Estimated by a model fitted to DFT

AlB2-type ThNi2(10-11)/hexagonal Hf2S(0001) junction
functional: ML-predicted r²SCAN+rVV10
ideal work of separation: 3.58 J/m²

Pm-3m LaB6(111) on Fm-3m NiSi2(111)
functional: ML-predicted r²SCAN+rVV10
ideal work of separation: 1.61 J/m²